Q: What does ML-r2SCAN with HSE06's shift give for amorphous Fe51Mg49 oxynitride with 51% N (remark: a learned potential made the glass; this method failed a lab check)?
A: The refractive index (633 nm) is 2.06.

Q: What does ML-r2SCAN with HSE06's shift give for a-AlHfBOxNy (Al:Hf:B = 52:41:7, O:N = 50:50) (remark: a learned potential made the glass; this method failed a lab check)?
A: The refractive index (633 nm) is 2.16.

Q: What does ML-r2SCAN with HSE06's shift give for a-Te0.42Ge0.26Bi0.16Si0.16O1.92 (remark: a learned potential made the glass; this method failed a lab check)?
A: The refractive index (633 nm) is 1.99.

Task: estimate the ML-r2SCAN with HSE06's shift result for amorphous Zn40Ge30Sn30 oxide (remark: a learned potential made the glass; this method failed a lab check).
Answer: refractive index (633 nm) 1.95

Task: estimate the ML-r2SCAN with HSE06's shift result for a-Ba0.44Al0.38K0.18O1.1 (remark: a learned potential made the glass; this method failed a lab check).
Answer: refractive index (633 nm) 1.77

Q: What does ML-r2SCAN with HSE06's shift give for a-Mg0.58Hf0.42O1.42 (remark: a learned potential made the glass; this method failed a lab check)?
A: The refractive index (633 nm) is 1.90.

Task: estimate the ML-r2SCAN with HSE06's shift result for amorphous Si77B23 oxynitride with 81% N (remark: a learned potential made the glass; this method failed a lab check).
Answer: refractive index (633 nm) 1.93

Q: What does ML-r2SCAN with HSE06's shift give for amorphous Si54La27B19 oxide (remark: a learned potential made the glass; this method failed a lab check)?
A: The refractive index (633 nm) is 1.67.

Q: What does ML-r2SCAN with HSE06's shift give for a-Ga0.61Sn0.39O1.695 (remark: a learned potential made the glass; this method failed a lab check)?
A: The refractive index (633 nm) is 1.98.

Task: estimate the ML-r2SCAN with HSE06's shift result for a-Nb0.39Sn0.33Si0.28O2.195 (remark: a learned potential made the glass; this method failed a lab check).
Answer: refractive index (633 nm) 1.90

Task: estimate the ML-r2SCAN with HSE06's shift result for a-La0.68Hf0.32O1.66 (remark: a learned potential made the glass; this method failed a lab check).
Answer: refractive index (633 nm) 2.07

Task: estimate the ML-r2SCAN with HSE06's shift result for a-Ta0.77Ge0.13Ba0.1O2.285 (remark: a learned potential made the glass; this method failed a lab check).
Answer: refractive index (633 nm) 2.02